Learned estimates of DFT results for real and hypothetical materials (not first-principles results).

We ran ML-r2SCAN with hybrid band edges on 4H-SiC covered by a-Sc₀.₇Mg₀.₃O₀.₈₂N₀.₃₅ (remark: a learned potential made the glass; this method failed a lab check) and found that its electron barrier is 0.08 eV.
When amorphous Hf0.8Ta0.2O2.1 on GaN is calculated with ML-r2SCAN with hybrid band edges (remark: a learned potential made the glass; this method failed a lab check), the electron barrier is 1.71 eV.
We ran ML-r2SCAN with hybrid band edges on Si covered by a-Al₀.₅Y₀.₅O₁.₂₉N₀.₁₄ (remark: a learned potential made the glass; this method failed a lab check) and found that its electron barrier is 1.63 eV.
When WSe₂ monolayer covered by a-CaTiO₃ is calculated with ML-r2SCAN with hybrid band edges (remark: a learned potential made the glass; this method failed a lab check), the electron barrier is 1.78 eV.
When amorphous CaSiO3 on 4H-SiC is calculated with ML-r2SCAN with hybrid band edges (remark: a learned potential made the glass; this method failed a lab check), the electron barrier is 1.48 eV.
We ran ML-r2SCAN with hybrid band edges on 3C-SiC covered by a-Hf₀.₆Ge₀.₄O₂ (remark: a learned potential made the glass; this method failed a lab check) and found that its electron barrier is 1.79 eV.
When GaN covered by a-Ba₀.₅Lu₀.₅O₁.₀₇N₀.₁₂ is calculated with ML-r2SCAN with hybrid band edges (remark: a learned potential made the glass; this method failed a lab check), the electron barrier is 0.93 eV.
We ran ML-r2SCAN with hybrid band edges on amorphous Si0.8Ta0.2O2.1 on monolayer WSe2 (remark: a learned potential made the glass; this method failed a lab check) and found that its electron barrier is 1.34 eV.
When WSe₂ monolayer covered by a-HfSnO₄ is calculated with ML-r2SCAN with hybrid band edges (remark: a learned potential made the glass; this method failed a lab check), the electron barrier is -0.51 eV.
When GaN covered by a-Ba₀.₉Sc₀.₁O₁.₀₅ is calculated with ML-r2SCAN with hybrid band edges (remark: a learned potential made the glass; this method failed a lab check), the electron barrier is 0.85 eV.
When amorphous Zr0.6Ta0.4O2.2 on InAlAs2 is calculated with ML-r2SCAN with hybrid band edges (remark: a learned potential made the glass; this method failed a lab check), the electron barrier is 1.16 eV.
We ran ML-r2SCAN with hybrid band edges on GaN covered by a-Ca₀.₇Ba₀.₃O (remark: a learned potential made the glass; this method failed a lab check) and found that its electron barrier is 0.97 eV.